Estimated by a model fitted to DFT

| formula | space group | system | functional | result |
|---|---|---|---|---|
| 4H-SiC | - | one F atom in an interstitial position next to Mg at a site normally held by Si | estimated HSE06 | defect-pair binding energy for Mg_Si(-2) + F_i(-1) → Mg_Si–F_i(-3) -0.52 eV |
| monoclinic HfO2 | P21/c | complex of indium substituting for hafnium and substitutional yttrium on the hafnium sublattice | estimated HSE06 | binding energy for all-neutral constituents 1.06 eV |
| C | Fd-3m | nearest-neighbor pair of a nitrogen atom at an interstitial site and an extra, interstitial chlorine atom | ML-HSE06 | Fermi-level-dependent binding energy at the valence band's top 1.42 eV |
| hexagonal La2O3 | - | C interstitial beside a Mg atom occupying a La site | estimated HSE06 | binding energy of the +3 complex 1.88 eV |
| wurtzite AlN | - | C on N's site next to Nb on Al's site | ML-estimated HSE06 | binding energy (positive if they attract) (C_N(0) + Nb_Al(+2) → C_N–Nb_Al(+2)) 0.39 eV |
| SiGe, ordered as zinc blende (the real alloy is random) | - | first-neighbour pair formed by an interstitial Be atom and the Se_Si substitutional defect | ML-estimated HSE06 | binding energy associated with Se_Si(0) + Be_i(0) → Se_Si–Be_i(0) 0.56 eV |
| rutile SnO2 | P42/mnm | Mg on Sn's site next to Y on Sn's site | ML-HSE06 | defect-pair binding energy for Mg_Sn(-2) + Y_Sn(-1) → Mg_Sn–Y_Sn(-3) -0.73 eV |
| α-Al2O3 | - | S substituting for O beside a Re atom occupying an Al site | ML-predicted HSE06 | energy lowering upon pairing, Re_Al(+4) + S_O(+2) → Re_Al–S_O(+6) -2.29 eV |
| zinc-blende GaAs | F-43m | O replacing an As atom beside Al in place of one Ga atom | ML-HSE06 | binding energy (positive if they attract) (Al_Ga(0) + O_As(-1) → Al_Ga–O_As(-1)) 0.58 eV |
| cubic BN | - | one Be atom in an interstitial position directly beside interstitial H | ML-estimated HSE06 | reaction energy gain for Be_i(+1) + H_i(0) → Be_i–H_i(+1) 3.47 eV |
| monoclinic ZrO2 | - | one P atom in place of a host O atom paired with Sr substituting for Zr at nearest-neighbour distance | surrogate HSE06 | fixed-charge binding energy for P_O(+3) + Sr_Zr(-2) → P_O–Sr_Zr(+1) 1.95 eV |
| CuAu-type InGaAs2 | - | Sn in place of one Ga atom beside Se replacing an As atom, an ordered alloy | ML-predicted HSE06 | pair binding energy (Se_As(+1) + Sn_Ga(+1) → Se_As–Sn_Ga(+2)) -0.46 eV |